Machine-learning estimates, not calculations

Task: estimate the ML-estimated r²SCAN+rVV10 result for the Yb3Si5(10-11) (P-62m)/CoO(100) (Fm-3m) interface (remark: this method failed a lab check: work of separation).
Answer: work of separation per unit area 1.1 J/m2

Q: What does ML-estimated r²SCAN+rVV10 give for the PbSe(110) (Fm-3m)/NaScO2(10-14) (R-3m) interface?
A: The work of separation per unit area is 0.46 J/m2.

Task: estimate the ML-estimated r²SCAN+rVV10 result for the 4H SiC(10-10)/Ba3In2O6(001) (I4/mmm) interface.
Answer: work of separation per unit area 1.46 J/m2

Q: What does ML-estimated r²SCAN+rVV10 give for the MgI2(0001) (P-3m1)/Ba2ZnSb2(010) (Ibam) interface?
A: The work of separation per unit area is 0.27 J/m2.